Estimates for ideal, clean interfaces

With ML-r²SCAN+rVV10, we obtain for Cmcm Zr3AlN(010) on Pm-3m BaMoO3(110) a work of separation of 2.8 J/m².
With ML-r²SCAN+rVV10, we obtain for Fm-3m Au(110) grown on Fd-3m Bi2Ru2O7(110) a work of separation of 1.43 J/m².